{"compound": "Ag–In–Se glass (19 at.% Ag, 14 at.% In and 67 at.% Se)", "method": "ML-r2SCAN+rVV10", "remark": "a learned potential made the glass", "formation energy [eV atom⁻¹]": -0.15}
{"compound": "Mo–B–N glass (11 at.% Mo, 75 at.% B and 14 at.% N, 2.336 g/cc)", "method": "ML-r2SCAN+rVV10", "remark": "a learned potential made the glass", "formation energy [eV atom⁻¹]": -0.13}
{"compound": "amorphous B84P11Mo5", "method": "ML-r²SCAN", "remark": "a learned potential made the glass", "formation energy [eV atom⁻¹]": 0.04}
{"compound": "amorphous Ta64Zn36 oxide", "method": "ML-r2SCAN+rVV10", "remark": "a learned potential made the glass", "formation energy [eV atom⁻¹]": -2.69}
{"compound": "B:H glass (95 at.% H, 2.369 g/cc)", "method": "ML-r2SCAN+rVV10", "remark": "a learned potential made the glass", "formation energy [eV atom⁻¹]": -0.10}
{"compound": "HfMgON glass (22.5 at.% Hf, 21.6 at.% Mg, 34.1 at.% O and 21.8 at.% N)", "method": "ML-r2SCAN+rVV10", "remark": "a learned potential made the glass", "formation energy [eV atom⁻¹]": -2.58}
{"compound": "TaSiZrON glass (14.3 at.% Ta, 12.5 at.% Si, 8.9 at.% Zr, 36 at.% O and 28.3 at.% N)", "method": "ML-r2SCAN+rVV10", "remark": "a learned potential made the glass", "formation energy [eV atom⁻¹]": -2.28}
{"compound": "As–Sb–Se glass (13 at.% As, 19 at.% Sb and 68 at.% Se)", "method": "ML-r2SCAN+rVV10", "remark": "a learned potential made the glass", "formation energy [eV atom⁻¹]": -0.07}